{"formula": "orthorhombic SnCuZr", "sg": "Pnma", "case": "(101) slab", "xc": "ML-RPBE", "adsorption energy of atomic hydrogen at the GGA-RPBE level [eV]": -0.8}
{"formula": "ZnSe/AlAs₁₋ₓPₓ (x = 0.625) heterojunction on Ge(110)", "xc": "ML-HSE06 + spin-orbit coupling", "remark": "this method failed a lab check", "conduction band discontinuity ΔE_c (positive if higher in AlAs₀.₃₇₅P₀.₆₂₅) [eV]": 0.0}